Learned estimates of DFT results (not calculations).

(100)-oriented monoclinic Ag2HfSiO5 surface (Pm, no. 6), from the bulk band edges | ML-r2SCAN | valence band maximum below the vacuum level: 6.03 eV
(110)-oriented orthorhombic Sr3BSbN2 surface (Pnma, no. 62), from the bulk band edges | ML-r2SCAN+rVV10 | valence band maximum below the vacuum level: 3.28 eV
(10-17)-oriented rhombohedral Mg2Ti7O16 surface (R-3, no. 148), from the bulk band edges | ML-HSE06 | valence band maximum below the vacuum level: 8.13 eV
GeB2O5 (P1), (11-1) surface, from the bulk band edges | ML-HSE06 | valence band maximum below the vacuum level: 9.69 eV
(001)-oriented monoclinic ErCrO4F surface (C2/m, no. 12), from the bulk band edges | ML-HSE06 (remark: 4f levels left out) | valence band maximum below the vacuum level: 9.80 eV
(201)-oriented monoclinic Sm2(CO2)3 surface (C2/m, no. 12), from the bulk band edges | ML-r2SCAN (remark: 4f levels left out) | valence band maximum below the vacuum level: 6.36 eV
(021)-oriented orthorhombic Na2SrCaBr6 surface (Cmme, no. 67), from the bulk band edges | ML-HSE06 | valence band maximum below the vacuum level: 7.65 eV
(110)-oriented tetragonal ZnZrN2 surface (I-42d, no. 122), from the bulk band edges | ML-r2SCAN | valence band maximum below the vacuum level: 4.38 eV
Mg3Ta4N2O16 (P21), (11-1) surface, from the bulk band edges | ML-r2SCAN | valence band maximum below the vacuum level: 7.56 eV
(001)-oriented orthorhombic Zn3Cu2O5 surface (Immm, no. 71), from the bulk band edges | ML-HSE06 | valence band maximum below the vacuum level: 5.42 eV
C11H6ClO3P (P-1), (-111) surface, from the bulk band edges | ML-r2SCAN | valence band maximum below the vacuum level: 6.27 eV
SrZnSbF (P4/nmm), (101) surface, from the bulk band edges | ML-HSE06 | valence band maximum below the vacuum level: 3.61 eV
(011)-oriented orthorhombic Al2Si2O7 surface (Cmcm, no. 63), from the bulk band edges | ML-r2SCAN | valence band maximum below the vacuum level: 8.49 eV
LaSm3O6 (Cm), (11-2) surface, from the bulk band edges | ML-r2SCAN (remark: 4f levels left out) | valence band maximum below the vacuum level: 5.46 eV
RbIrHCl6 (Pm), (001) surface, from the bulk band edges | ML-HSE06 | valence band maximum below the vacuum level: 7.38 eV
AgAlS2 (P-4m2), (112) surface, from the bulk band edges | ML-r2SCAN | valence band maximum below the vacuum level: 6.05 eV
LiCaBrCl2 (P21/m), (100) surface, from the bulk band edges | ML-r2SCAN+rVV10 | valence band maximum below the vacuum level: 7.84 eV
(011)-oriented triclinic RbTaO3 surface (P-1, no. 2), from the bulk band edges | ML-r2SCAN | valence band maximum below the vacuum level: 5.11 eV
(110)-oriented monoclinic CaSiO3 surface (C2/c, no. 15), from the bulk band edges | ML-r2SCAN | valence band maximum below the vacuum level: 7.31 eV
(101)-oriented tetragonal CaZnSbF surface (P4/nmm, no. 129), from the bulk band edges | ML-r2SCAN | valence band maximum below the vacuum level: 3.55 eV
(12-30)-oriented trigonal LiY6Al3Se14 surface (P3, no. 143), from the bulk band edges | ML-r2SCAN | valence band maximum below the vacuum level: 6.05 eV
NbVO5 (Pnma), (210) surface, from the bulk band edges | ML-HSE06 | valence band maximum below the vacuum level: 9.65 eV
(011)-oriented kotoite-type Mn3(BO3)2 surface, from the bulk band edges | ML-r2SCAN+U | valence band maximum below the vacuum level: 5.19 eV
LuZrO3F (R3m), (0001) surface, from the bulk band edges | ML-HSE06 | valence band maximum below the vacuum level: 7.88 eV